formula & symmetry & functional & fraction of daylight transmitted by a 10-nm-thick film [%] \\
\hline
RhTe2 & Pnma & ML-r²SCAN+rVV10 & 20.0 \\
Li₇Sc₂Mn₁₄Ni₃Pd₂₁ & Pmmm, orthorhombic & ML-DFT-r2SCAN & 23.7 \\
Sc₈Ta₃As₃Se₈S & Imm2, orthorhombic & ML-DFT-r2SCAN & 46.8 \\
CaAg₄N₂ & R3̄m, rhombohedral & ML-DFT-r2SCAN & 40.3 \\
ScTi₂NaO & I4̄, tetragonal & ML-DFT-r2SCAN & 30.1 \\
CuPt₃Si₂ & Pmc2₁, orthorhombic & ML-DFT-r2SCAN & 24.4 \\
Mn₃Fe₄Co & I4/mmm, tetragonal & ML-DFT-r2SCAN & 17.6 \\
Sb₃Sc₂Se₆ & R3̄m, rhombohedral & ML-r²SCAN+rVV10 & 26.9 \\
CaNi2Sn9 & P6/mmm & ML-DFT-r2SCAN & 16.4 \\
MnScCu4 & C2/m & ML-DFT-r2SCAN & 28.1 \\
Sc₅InGe₂ & I4/mcm, tetragonal & ML-DFT-r2SCAN & 35.8 \\
K₆Ti₄Sn₃Bi₅ & R3̄, rhombohedral & ML-DFT-r2SCAN & 36.4 \\
Ba₂MgInAg₂Pt₄ & Cmmm, orthorhombic & ML-DFT-r2SCAN & 31.1 \\
SrYRh₆ & P4/mmm, tetragonal & ML-DFT-r2SCAN & 22.6 \\
Ni₂AuZn₈ & C2/m, monoclinic & ML-DFT-r2SCAN & 21.4 \\
Mg₂TaRu₄Ga & P4/mmm, tetragonal & ML-DFT-r2SCAN & 31.0 \\
U₄Re₇Zr₆ & Im3̄m, cubic & ML-DFT-r2SCAN & 15.2 \\
ScAl₅CuIrPd & F4̄3m, cubic & ML-DFT-r2SCAN & 26.5 \\
Y12Cr4Co7Ni & Cmmm & ML-DFT-r2SCAN & 26.4 \\
SrBeIn₅ & P4/mmm, tetragonal & ML-DFT-r2SCAN & 21.8 \\
La₈AgGa₂ & C2/m, monoclinic & ML-DFT-r2SCAN & 19.7 \\
In₈NiZn₂ & Immm, orthorhombic & ML-DFT-r2SCAN & 14.0 \\
SrAgZn2Al & I-4m2 & ML-DFT-r2SCAN & 31.4 \\
Ti₆NiPd & I4/mmm, tetragonal & ML-DFT-r2SCAN & 24.0 \\
Nb3SSe3 & P63/m & ML-DFT-r2SCAN & 33.3 \\
ordered Mg₀.₅Zn₁.₅Ta & P4/mmm, tetragonal & ML-DFT-r2SCAN & 24.4 \\
Mg5PtBi4 & P4/mmm & ML-DFT-r2SCAN & 31.7 \\
Sr₂As₃Sn₂ & C2/m, monoclinic & ML-DFT-r2SCAN & 36.1 \\
MgTa₂Ru₅B₂ & P4/mbm, tetragonal & ML-DFT-r2SCAN & 17.1 \\
Ni2Ga2Al & P4/m & ML-DFT-r2SCAN & 21.7 \\
Zn₂Ni₃Ru & R3̄m, rhombohedral & ML-DFT-r2SCAN & 20.0 \\
Sm₂Hf₅Mn₃Sb₆ & I4/mcm, tetragonal & ML-DFT-r2SCAN & 29.8 \\